Estimated by a model fitted to DFT

formula & space group & case & theory & binding energy (> 0 is attractive) for Fermi energy at mid-gap [eV] \\
\hline
monoclinic hafnium oxide & P2$_{1}$/c, monoclinic & Mg–O complex (Mg$_{Hf}$–O$_{i}$) & ML-predicted DFT-HSE06 & -0.13 \\